Crystal; Space group; Method; Remark; Result
YMoO4; No. 15; ML-r²SCAN+U; -; hole mass 5 m_e
Pd (001) in contact with GeO2 (0001) (quartz structure); -; ML-r²SCAN+rVV10; this method failed a lab check; work of separation 0.5 J/m²
Na2Mg3H8; C2/m; ML-r²SCAN; -; mean electron effective mass 0.5 electron masses
Ta5B4Fe; P4/mmm; ML-r²SCAN; -; plasma frequency 3.9 eV